Surrogate-model predictions for known or invented materials (not simulated directly):

crystal	space group	case	functional	remark	result
amorphous Nb81Zr10Al9 oxide	-	-	ML-r2SCAN with HSE06's shift	a learned potential made the glass; this method failed a lab check	estimated E$_{g}$ (Tauc) 4.21 eV
monoclinic YAl$_{2}$N$_{3}$	P2, #3	-	ML-r2SCAN	-	bulk modulus B$_{0}$ 163 GPa
Y5Sc5As2N2	P-62m	(10-10) surface	ML-r2SCAN	-	WF 3.15 eV
monoclinic strontium gallate	P2$_{1}$/c, #14	Ca$_{\mathrm{Sr}}$ defect, in the growth regime where the defect forms most readily	ML-r2SCAN with HSE06 band edges	further charges may be stable	formation energy (E$_{F}$ = E$_{g}$/2) 0.37 eV
RaZr5O11	P21/c	(10-1) surface	ML-r2SCAN	-	IP 5.99 eV
W(110) coating on rhombohedral trifluoride-structured AlF$_{3}$(10$\bar{1}$0)	-	-	ML-r2SCAN+rVV10	this method failed a lab check	work of separation W$_{sep}$ 0.62 J m⁻²
RbLuF4	Pmma	-	ML-r2SCAN	-	enthalpy of formation -3.90 eV per atom
Si$_{2}$CN$_{4}$(100)/Cu(100) interface, lattice match 2	-	-	ML-r2SCAN+rVV10	this method failed a lab check	work of separation W$_{sep}$ 1.50 J m⁻²
orthorhombic RhTa$_{2}$B$_{4}$	Immm, #71	(112) surface	ML-r2SCAN+rVV10	-	WF 4.69 eV
Ac3O3(BO3)	Cmc21	-	ML-r2SCAN	-	average electron effective mass 0.50 m_0
tetragonal LaRu$_{2}$Sb$_{2}$	P4/nmm, #129	-	ML-r2SCAN	-	plasma frequency 3.37 eV
rhombohedral HfNb(PO$_{4}$)$_{3}$	R3c, #161	absolute temperature 300 K	ML-r2SCAN	-	k$_{L}$ (no isotope scattering) 1.17 W/m-K
Al–B–Ta–O glass (30.7 at.% Al, 7.1 at.% B, 1.6 at.% Ta and 60.6 at.% O)	-	-	ML-r2SCAN with HSE06's shift	a learned potential made the glass; this method failed a lab check	estimated E$_{g}$ (Tauc) 5.64 eV
Sr3SbN	C2/m	-	ML-r2SCAN+rVV10	-	effective mass of holes 0.45 m_0
Si–Al–La–O–N glass (30 at.% Si, 5.8 at.% Al, 3.1 at.% La, 36.7 at.% O and 24.4 at.% N)	-	-	an ML model of a learned potential	-	mass density (ρ) 3.09 g/cm3
Si–Zr–K–O glass (19.6 at.% Si, 11.9 at.% Zr, 3.5 at.% K and 64.9 at.% O)	-	-	ML-r2SCAN	a learned potential made the glass	static relative permittivity ε$_{r}$ 8.3
SnGeSe glass (atomic ratio Sn:Ge:Se = 22:16:62)	-	-	ML-r2SCAN+rVV10	a learned potential made the glass	elastic modulus 20.2 GPa
rhombohedral tungsten disulfide	R3m, #160	P$_{\mathrm{S}}$ defect	ML-r2SCAN+rVV10 with HSE06 band edges	further charges may be stable	transition level ε(0/−) measured from the VBM 0.04 eV
film of Hf$_{3}$Pt on amorphous HfSiO$_{4}$, interfacial oxygen 4.5 nm⁻²	-	-	ML-r2SCAN	a learned potential made the glass; this method failed a lab check	effective work function (EWF) 3.92 eV
tetragonal Zr$_{2}$VPd$_{9}$	P4/mmm, #123	(001) surface	ML-RPBE	-	energy of adsorption of CO (GGA-RPBE) -1.17 eV
ScPt(110)/CuInSe$_{2}$(103) interface	-	-	ML-r2SCAN+rVV10	this method failed a lab check	work of separation W$_{sep}$ 1.81 J m⁻²
orthorhombic KOH·2H$_{2}$O	Pca2$_{1}$, #29	-	ML-r2SCAN	-	effective mass of holes 15.2 m_0
TiSi$_{2}$(010) [Cmcm] on a NaBr(110) substrate	-	-	ML-r2SCAN+rVV10 with HSE06 band edges	this method failed a lab check	electron injection barrier 1.14 eV
amorphous Ge30Sb23Te47	-	-	ML-r2SCAN+D3	a learned potential made the glass	ΔE$_{f}$ 0.05 eV per atom